Learned estimates of DFT results for known or invented materials (not first-principles results).

Compound, Symmetry, System, Theory, Remark, Result
RbScAl4CTeSe5, Cm, Mg on C's site, "an ML model of the study of a defect (r²SCAN+rVV10, against HSE06's band edges)", further charges may be stable, mid-gap defect formation energy in the most favourable chemical-potential limit 2.54 eV
monoclinic BiB3O6, #14, "N_O, at the chemical potential limit most favorable to the defect", ML-r²SCAN with HSE06 band edges, further charges may be stable, midgap formation energy 2.13 eV
triclinic SrBi6O4(PO4)4, #2, "N_O, at the chemical potential limit most favorable to the defect", ML-r²SCAN with HSE06 band edges, further charges may be stable, midgap formation energy 2.22 eV
Ac3Ga5O12, Ia-3d, Li on Ga's site, "an ML model of the study of a defect (r²SCAN, against HSE06's band edges)", further charges may be stable, mid-gap defect formation energy in the most favourable chemical-potential limit 1.21 eV
cubic ZnSe, #216, "Cu_Zn, at the chemical potential limit most favorable to the defect", ML-r²SCAN with HSE06 band edges, further charges may be stable, midgap formation energy 0.17 eV
trigonal Nb3SBr7, #156, "O_Br, at the chemical potential limit most favorable to the defect", ML-r²SCAN+rVV10 with HSE06 band edges, further charges may be stable, midgap formation energy 0.93 eV
trigonal ordered MoSe0.5S1.5, #156, "Nd_Se, at the chemical potential limit most favorable to the defect", ML-r²SCAN+rVV10 with HSE06 band edges, further charges may be stable, midgap formation energy 3.28 eV
cubic ordered AlSb0.75As0.25, #215, "V_Sb, at the chemical potential limit most favorable to the defect", ML-r²SCAN+rVV10 with HSE06 band edges, further charges may be stable, midgap formation energy 3.17 eV
SrY2O4, Pnma, "interstitial Y, in the growth that favours it most", ML-r²SCAN with HSE06 band edges, further charges may be stable, midgap formation energy 2.03 eV
TbBiCl6, Amm2, "interstitial H, in the growth that favours it most", ML-r²SCAN+rVV10 with HSE06 band edges, further charges may be stable, midgap formation energy 1.03 eV
rhombohedral NaSbN2, #166, "N_i, at the chemical potential limit most favorable to the defect", ML-r²SCAN with HSE06 band edges, further charges may be stable, midgap formation energy 4.42 eV
orthorhombic Ti3SnO8, #71, vanadium dopant on a tin site, "an ML model of the study of a defect (r²SCAN, against HSE06's band edges)", further charges may be stable, mid-gap defect formation energy in the most favourable chemical-potential limit -0.26 eV
tetragonal AlAsO4, #141, "V_O, at the chemical potential limit most favorable to the defect", ML-r²SCAN with HSE06 band edges, further charges may be stable, midgap formation energy 1.19 eV
orthorhombic SrCa2WN4, #61, Na_Ca, "an ML model of the study of a defect (r²SCAN, against HSE06's band edges, with one trapped carrier's self-interaction removed)", further charges may be stable, mid-gap defect formation energy in the most favourable chemical-potential limit 0.54 eV
monoclinic Sc2Sn2O7, #12, "Sc_i, at the chemical potential limit most favorable to the defect", ML-r²SCAN with HSE06 band edges, further charges may be stable, midgap formation energy 1.04 eV
CdGaAlGeP4, I-4, Be on P's site, "an ML model of the study of a defect (r²SCAN+rVV10, against HSE06's band edges, with one trapped carrier's self-interaction removed)", further charges may be stable, mid-gap defect formation energy in the most favourable chemical-potential limit 2.28 eV